Output of a DFT surrogate (not calculations).

Mg3Mn14Al45Cu15 (P-31m) by ML-DFT-r2SCAN -> E_form -0.18 eV/atom